Estimates for ideal, clean interfaces

estimated r²SCAN+rVV10 predicts that a ZnSe2(110)/InSb(110) junction has a work of separation per unit area of 0.98 J m⁻².